Surrogate-model predictions for known or invented materials:

SrBiRhO6 (P-31c)
functional: ML-PBEsol
B0: 88 GPa

NH4CaCl3 (Pmc21)
functional: ML-r²SCAN+rVV10
B0: 26.4 GPa

C11H11ClN4O2 (Cc)
functional: ML-r²SCAN+rVV10
B0: 13.6 GPa

Ag2GeTe3 (Imm2)
functional: ML-r²SCAN+rVV10
B0: 46.3 GPa

Hf4PdC4 (I4/m)
functional: ML-PBEsol
B0: 217 GPa

Nb5VAu2 (P4/mmm)
functional: ML-r²SCAN
B0: 181 GPa

Ti2Mn4Cd3Ge6Pt3 (P-3m1)
functional: ML-r²SCAN
B0: 101 GPa

BaBe2(BO3)F3 (P6322)
functional: ML-r²SCAN+rVV10
B0: 87 GPa

IrSiTe (Pbca)
functional: ML-r²SCAN
B0: 150 GPa

NaGa13Te20 (R3)
functional: ML-r²SCAN+rVV10
B0: 24.7 GPa

MnCoIrGe (F-43m)
functional: ML-r²SCAN
B0: 219 GPa

Sc3AsO (Cmcm)
functional: ML-r²SCAN
B0: 118 GPa

In4MoS8 (Pc)
functional: ML-r²SCAN
B0: 35.2 GPa

K2IrTe3O12 (C2/m)
functional: ML-r²SCAN
B0: 107 GPa

ZnRu (P63/mmc)
functional: ML-PBEsol
B0: 191 GPa

K4Au3I (R-3m)
functional: ML-r²SCAN
B0: 15.3 GPa